Machine-learning estimates

Q: What does ML-DFT-r2SCAN give for monoclinic ordered Ba0.5Ca0.5Sn2 (space group Cm)?
A: The states at the Fermi level is 0.133 per eV per atom.

Task: estimate the ML-DFT-r2SCAN result for tetragonal CaAgTeF (space group P4/nmm).
Answer: hydrostatic bulk modulus 57 GPa

Task: estimate the ML-DFT-r2SCAN result for rhombohedral lithium aluminum rhodium oxide (Li4AlRh3O8) (space group R-3m).
Answer: bulk over shear modulus 2.03

Q: What does ML-r²SCAN+rVV10 give for orthorhombic Co3Si3AgSn5 (space group Cmc2_1)?
A: The volume is 17.7 Å³ per atom.